Rough figures, taken from calculations and perturbed at random

With approximate HSE06, we obtain for N on the O sublattice directly beside the La-on-Hf substitution in HfZrO4 in Pc (an ordered alloy) (remark: La_Hf–N_O(+4) has rearranged away from the named sites; La_Hf–N_O(+4) may not be converged) a (+4/+2) level measured from the valence band maximum of 1.26 eV.